Values estimated by a neural network (not simulated directly).

With ML-r²SCAN+rVV10 shifted to the HSE06 gap, we obtain for Ca2SnBr6 in R-3m a refractive index in the long-wavelength limit of 2.0.

With ML-r²SCAN+rVV10 shifted to the HSE06 gap, we obtain for CdIn2Br2F2 in #12 a refractive index in the long-wavelength limit of 2.2.

With ML-r²SCAN shifted to the HSE06 gap, we obtain for Ba2MgTeO6 in P63mc a refractive index in the long-wavelength limit of 1.9.

With ML-r²SCAN+rVV10 shifted to the HSE06 gap, we obtain for Rb2PtSO in #44 a refractive index in the long-wavelength limit of 2.1.

Calculations on C6F16Ag2Br4N2 in #14 with ML-r²SCAN+rVV10 shifted to the HSE06 gap yield a refractive index in the long-wavelength limit of 1.59.

With ML-r²SCAN shifted to the HSE06 gap, we obtain for Mg6Co(CN2)2N3 in #18 a refractive index in the long-wavelength limit of 2.1.

Calculations on Cs3ThF7 in #8 with ML-r²SCAN shifted to the HSE06 gap yield a refractive index in the long-wavelength limit of 1.48.

Calculations on Tb3S2Cl5 in #62 with ML-r²SCAN shifted to the HSE06 gap yield a refractive index in the long-wavelength limit of 2.1.

Calculations on K3Cd2F7 in #142 with ML-r²SCAN shifted to the HSE06 gap yield a refractive index in the long-wavelength limit of 1.44.

With ML-r²SCAN shifted to the HSE06 gap, we obtain for Li2CuPt2O6 in #12 a refractive index in the long-wavelength limit of 2.2.

With ML-r²SCAN+U shifted to the HSE06 gap, we obtain for Sr2LuMn2Te3O16 in #2 a refractive index in the long-wavelength limit of 2.0.

With ML-r²SCAN+U+rVV10 shifted to the HSE06 gap, we obtain for TlSrMnBr5 in #15 a refractive index in the long-wavelength limit of 1.8.

Calculations on Rb4SrCl6 in #167 with ML-r²SCAN+rVV10 shifted to the HSE06 gap yield a refractive index in the long-wavelength limit of 1.58.

Calculations on SrZnO(SO4) in #15 with ML-r²SCAN shifted to the HSE06 gap yield a refractive index in the long-wavelength limit of 1.7.

With ML-r²SCAN+rVV10 shifted to the HSE06 gap, we obtain for AgYTe2 in #115 a refractive index in the long-wavelength limit of 2.7.

With ML-r²SCAN shifted to the HSE06 gap, we obtain for Ag2ZnGeS4 in #47 a refractive index in the long-wavelength limit of 2.5.